Output of a DFT surrogate for possibly hypothetical materials

At the ML-r2SCAN and r2SCAN+rVV10 level, tetragonal MoF₂ in I4̄2d shows a frequency of the highest polar LO mode of 555 cm-1.
According to ML-r2SCAN, Ta3O7F in Cm has a frequency of the highest polar LO mode of 977 cm-1.
According to ML-r2SCAN and HSE06, Y3OsO7 in Cmcm has a frequency of the highest polar LO mode of 775 cm-1.
At the ML-r2SCAN and r2SCAN+rVV10 level, cubic NbAlCa₂O₆ in Fm3̄m shows a frequency of the highest polar LO mode of 842 cm-1.
At the ML-r2SCAN level, monoclinic Cd₉Be₆Mn₅Te₂₀ in P2/c shows a frequency of the highest polar LO mode of 457 cm-1.
According to ML-r2SCAN+U and HSE06, tetragonal UGeO₄ in I4₁/a has a frequency of the highest polar LO mode of 789 cm-1.
At the ML-r2SCAN level, orthorhombic YErHoDyO₆ in Ibca shows a frequency of the highest polar LO mode of 624 cm-1.
According to ML-r2SCAN+rVV10 and r2SCAN, monoclinic InCl₃ in C2/m has a frequency of the highest polar LO mode of 304 cm-1.
At the ML-r2SCAN level, triclinic Ba₂CdO₆Se in P1̄ shows a frequency of the highest polar LO mode of 872 cm-1.
According to ML-r2SCAN+rVV10 and r2SCAN, hexagonal MgRbBr₃ in P6₃/mmc has a frequency of the highest polar LO mode of 320 cm-1.
At the ML-r2SCAN and r2SCAN+rVV10 level, monoclinic Sr₂SiSe₂S₂ in P2₁/m shows a frequency of the highest polar LO mode of 544 cm-1.
At the ML-r2SCAN+rVV10 and r2SCAN level, AgGa4AlS8 in P-42m shows a frequency of the highest polar LO mode of 476 cm-1.
At the ML-r2SCAN level, tetragonal Bi₂SmO₄Br in P4/mmm shows a frequency of the highest polar LO mode of 526 cm-1.
At the ML-r2SCAN+rVV10 and r2SCAN level, Li(NH3)I in Cmc21 shows a frequency of the highest polar LO mode of 3636 cm-1.
At the ML-r2SCAN and r2SCAN+rVV10 level, orthorhombic In₂CdRb₂TeS₄ in Pmm2 shows a frequency of the highest polar LO mode of 351 cm-1.
At the ML-r2SCAN+U and HSE06 level, monoclinic CeH₃Hf₃O₆ in Pm shows a frequency of the highest polar LO mode of 1762 cm-1.
According to ML-r2SCAN+U and HSE06, rhombohedral CoCa₂B₆O₁₂ in R3̄ has a frequency of the highest polar LO mode of 1584 cm-1.
According to ML-r2SCAN and r2SCAN+rVV10, rhombohedral YAgSe₂ in R3̄m has a frequency of the highest polar LO mode of 226 cm-1.
According to ML-r2SCAN+rVV10 and r2SCAN, triclinic Sn₅Ag₅Sc₂Y₃Te₁₅ in P1̄ has a frequency of the highest polar LO mode of 209 cm-1.
According to ML-PBEsol+U, orthorhombic HfSnF₆ in Immm has a frequency of the highest polar LO mode of 596 cm-1.
At the ML-r2SCAN and HSE06 level, rhombohedral CeZnI₆ in R3̄ shows a frequency of the highest polar LO mode of 182 cm-1.
According to ML-r2SCAN and r2SCAN+rVV10, orthorhombic Ge₄TeSe₅S₆ in Imm2 has a frequency of the highest polar LO mode of 439 cm-1.
At the ML-r2SCAN level, tetragonal ThNaRbF₆ in I4/mmm shows a frequency of the highest polar LO mode of 472 cm-1.
According to ML-r2SCAN and r2SCAN+rVV10, orthorhombic VLiCs₂S₄ in Fddd has a frequency of the highest polar LO mode of 525 cm-1.